Approximate values from a learned model for materials that may not exist (not first-principles results):

Q: What does ML-r2SCAN meta-GGA give for a (0001) slab of trigonal ruthenium aluminum silicide Ru₄Al₃Si [P3̄m1, trigonal]?
A: The adsorption energy of H by r2SCAN is -0.64 eV.